Estimated by a model fitted to DFT

{"formula": "cubic ZnSe (zinc(II) selenide)", "sg": "F-43m", "case": "V_Zn-mediated Zr_Zn diffusion, zinc-blende, q = -2", "xc": "surrogate HSE06", "migration barrier [eV]": 1.7}
{"formula": "monoclinic HfO2", "sg": "P21/c", "case": "Nb on Hf's site next to O on Hf's site", "xc": "ML-predicted HSE06", "association energy (Nb_Hf• + O_Hf• → (Nb_Hf–O_Hf)••, isolated defects minus complex) [eV]": 0.18}
{"formula": "monoclinic gallia", "case": "Be–K complex (BeGa–KGa)", "xc": "ML-estimated HSE06", "association energy (n-type limit, E_F = E_c, isolated defects minus complex) [eV]": -0.26}
{"formula": "monoclinic InGaZnO4 (IGZO)", "sg": "P2/m", "case": "P–Co complex (P_In–Co_i), ordered mixed crystal", "xc": "estimated HSE06", "association energy (P_In•• + Co_i••• → (P_In–Co_i)•••••, isolated defects minus complex) [eV]": -0.9}
{"formula": "alpha-stannous oxide", "case": "F–Sb complex (FO–SbSn)", "xc": "surrogate HSE06", "association energy (p-type limit, E_F = E_v, isolated defects minus complex) [eV]": -0.28}
{"formula": "CaF2", "sg": "Fm-3m", "case": "C on F's site next to Sc on Ca's site", "xc": "ML-estimated HSE06", "association energy (C_F••• + Sc_Ca• → (C_F–Sc_Ca)••••, isolated defects minus complex) [eV]": -0.64}
{"formula": "zinc-blende aluminum arsenide", "case": "Cl–Si complex (ClAs–SiAl)", "xc": "estimated HSE06", "association energy (Cl_As× + Si_Al• + e⁻ → (Cl_As–Si_Al)×, isolated defects minus complex) [eV]": 0.73}
{"formula": "4H-silicon carbide", "case": "vanadium substitutional on C paired with a C self-interstitial", "xc": "surrogate HSE06", "association energy (vanadium_C• + C_i× → (vanadium_C–C_i)•, isolated defects minus complex) [eV]": 1.61}
{"formula": "baddeleyite (zirconium oxide)", "case": "Mg–Be complex (Mg_Zr–Be_i)", "xc": "ML-estimated HSE06", "association energy (Mg_Zr× + Be_i•• → (Mg_Zr–Be_i)••, isolated defects minus complex) [eV]": 0.58}
{"formula": "diamond-cubic germanium", "sg": "Fd-3m", "case": "Mg–H complex (Mg_Ge–H_i)", "xc": "ML-predicted HSE06", "association energy (p-type limit, E_F = E_v, isolated defects minus complex) [eV]": 1.1}
{"formula": "wurtzite gallium(III) nitride", "sg": "P63mc", "case": "vacancy–Be complex (V_N–Be_i)", "xc": "ML-predicted HSE06", "association energy (V_N• + Be_i•• → (V_N–Be_i)•••, isolated defects minus complex) [eV]": -0.49}
{"formula": "rhombohedral LaAlO3", "sg": "R-3c", "case": "Hf on Al's site next to Ta on La's site", "xc": "surrogate HSE06", "remark": "shallow levels aren't counted", "E(+/2+) - E_VBM [eV]": 4.29}
{"formula": "HfZrO4", "sg": "Pc", "case": "Ti on Hf's site next to interstitial N, an ordered alloy", "xc": "ML-predicted HSE06", "association energy (Ti_Hf′ + N_i′ → (Ti_Hf–N_i)′′, isolated defects minus complex) [eV]": 0.11}
{"formula": "A-lanthanum(III) oxide", "case": "Be–Co complex (Be_La–Co_i)", "xc": "surrogate HSE06", "association energy (n-type limit, E_F = E_c, isolated defects minus complex) [eV]": 0.9}
{"formula": "molybdenite (molybdenum(IV) sulfide)", "sg": "P63/mmc", "case": "W–Cr complex (W_Mo–Cr_i)", "xc": "ML-HSE06", "association energy (neutral pair from neutral constituents, isolated defects minus complex) [eV]": 0.06}
{"formula": "2H-tungsten disulphide", "case": "F–Se complex (FS–SeS)", "xc": "ML-estimated HSE06", "remark": "shallow levels aren't counted", "E(−/0) - E_VBM [eV]": 1.31}